Approximate values from a learned model for real and hypothetical materials.

With ML-r2SCAN, we obtain for BaTi5Se11 (space group P21/c) an electronic permittivity by r2SCAN of 14.
With ML-r2SCAN, we obtain for K$_{5}$Y$_{3}$HgBi$_{2}$Te$_{11}$ (space group R3m) an electronic permittivity by r2SCAN of 8.
With ML-r2SCAN, we obtain for SrCdAsF (space group P4/nmm) an electronic permittivity by r2SCAN of 7.1.
Calculations on SrAgCrSe3 (space group P21/m) with ML-r2SCAN yield an electronic permittivity by r2SCAN of 9.